A fitted model's guesses for materials that may not exist (not calculations)

Within ML-r2SCAN+rVV10, a dilute solid solution of germanium in antimony (Sb) in R-3m is found to have a heat of solution with respect to the pure elemental solute of 0.27 eV.